ML-r2SCAN predicts that tetragonal AgCa2Sn in #123 has a resistivity ρ at 300 K of 26 μΩ-cm.
ML-r2SCAN predicts that hexagonal IrLi3 in #187 has a resistivity ρ at 300 K of 16 μΩ-cm.
ML-PBEsol + SOC gives hexagonal CaIrPb in #189 a resistivity ρ at 300 K of 68 μΩ-cm.
ML-r2SCAN predicts that orthorhombic C4HfMg in #65 has a resistivity ρ at 300 K of 19 μΩ-cm.